A machine-learned model estimated all of the following values to approximate the stated functional; they are not calculations or measurements. Some random noise has been added.

In the estimated HSE06 description of the Fe_i defect trapped at an empty As lattice site in In0.5Ga0.5As, with In and Ga in alternate (001) planes (the real alloy is mostly random) (remark: all defects neutral), the defect-defect binding energy is 1.88 eV.
The best-site segregation energy (interface minus semiconductor interior) for the amorphous Sc0.9Si0.1O1.55/Ge(001) interface with Mg on a host lattice site (remark: an idealized interface; a learned potential made the glass), according to estimated r2SCAN, is -2.1 eV.
The estimated HSE06 data give the complex binding energy (sum of the two neutral formation energies minus that of the neutral pair) for a pair of adjacent defects in SiGe, ordered as zinc blende (the real alloy is random) comprising Sc substituting for Si and the Co_Si substitutional defect as 0.4 eV.
[estimated HSE06] The defect binding energy (pair and separate parts all uncharged, positive means bound) for W at an interstitial site with one Bi atom in place of a host Si atom as its nearest neighbour in SiGe, ordered as zinc blende (the real alloy is random) is -0.1 eV.
Estimated HSE06 puts the incremental binding energy (separate cluster and interstitial minus the combined complex, all neutral) for a single Zr interstitial held at the SV cluster in Ge (Fd-3m) at about 3.52 eV.
Going by estimated r2SCAN, the segregation energy (energy change on moving the dopant from inside the semiconductor to its most stable interface site) for an interface between ScSb (relaxed from COD 1527139) and Ge(001) containing one Pt atom in an interstitial position (remark: an idealized interface) should be -3.02 eV.
Question: For In on the Ge sublattice at the junction of W2B (relaxed from COD 1511333) and Ge(110) (remark: an idealized interface), what is the minimum segregation energy (interface minus semiconductor interior, at the most favourable site) in estimated r2SCAN? Answer: -1.18 eV.
For the Tl(0001)/B-ended TaB2(0001) (aluminium diboride structure) stack with H at 1.14 monolayer coverage between the layers (remark: this method has passed no lab check, and failed one on pairs that react), estimated r2SCAN+rVV10 gives the interfacial work of separation as 0.5 J/m².
Evaluating the capture energy (drop in energy on adding one neutral interstitial to the neutral cluster) for the vacancy-dopant cluster GaV in Ge with an interstitial Hf atom attached with estimated HSE06 gives 2.8 eV.
System: Mo(110) deposited over Ti at a dose of 1.2e15 cm^-2 on HfO2(101) (tetragonal zirconia structure) (remark: this method failed a lab check: a work of adhesion's change between two substrates); functional: estimated r2SCAN+rVV10; work of adhesion (energy per area to part the interface into relaxed surfaces, leaving the impurity where the energy is lower): 2.78 J/m².
The entry for one C atom in an interstitial position at the junction of amorphous Hf2La2O7 and Si(001) (remark: an idealized interface; a learned potential made the glass) records the estimated r2SCAN segregation energy (final minus initial energy as the dopant leaves the semiconductor interior for the best interface site) as about 0.6 eV.
Question: For an extra Ag atom between lattice sites placed at the Be-on-Si(110) interface (remark: an idealized interface), what is the segregation energy per atom (most stable interface position minus a position inside the semiconductor) in estimated r2SCAN? Answer: -1.52 eV.
